# Values estimated by a neural network for real and hypothetical materials (not simulated directly)

Calculations on HoIr5 [P6/mmm] with ML-r2SCAN meta-GGA yield a universal elastic anisotropy (A$_{U}$) of 0.30.
Calculations on Ge$_{3}$La$_{6}$MnSi$_{9}$Y$_{4}$ [P4mm] with ML-r2SCAN meta-GGA yield a universal elastic anisotropy (A$_{U}$) of 0.30.
Calculations on the strontium cobalt fluoride Sr$_{2}$CoF$_{6}$ [P2$_{1}$/c] with ML-r2SCAN+U yield a universal elastic anisotropy (A$_{U}$) of 1.12.
Calculations on Ba2HOAt [C2/m] with ML-r2SCAN+rVV10 yield a universal elastic anisotropy (A$_{U}$) of 0.82.
With ML-r2SCAN meta-GGA, we obtain for the dysprosium palladium germanide Dy$_{6}$PdGe$_{2}$ [P-62m] a universal elastic anisotropy (A$_{U}$) of 0.41.
With ML-r2SCAN meta-GGA, we obtain for Dy2Ni12As7 [P-6] a universal elastic anisotropy (A$_{U}$) of 0.066.
With ML-r2SCAN meta-GGA, we obtain for intermetallic CuAuW$_{2}$ [P4/mmm] a universal elastic anisotropy (A$_{U}$) of 1.60.
With ML-r2SCAN meta-GGA, we obtain for intermetallic Ni$_{6}$Pd$_{8}$In [Fmmm] a universal elastic anisotropy (A$_{U}$) of 0.99.
With ML-r2SCAN meta-GGA, we obtain for intermetallic Ta$_{4}$NiCu [P4/m] a universal elastic anisotropy (A$_{U}$) of 0.207.
With ML-r2SCAN meta-GGA, we obtain for the niobium carbide Nb$_{6}$C$_{5}$ [P3$_{1}$12] a universal elastic anisotropy (A$_{U}$) of 0.066.
Calculations on GdSeF [P4/nmm] with ML-r2SCAN meta-GGA yield a universal elastic anisotropy (A$_{U}$) of 0.165.
Calculations on HoZrBi [P4/nmm] with ML-r2SCAN+rVV10 yield a universal elastic anisotropy (A$_{U}$) of 0.98.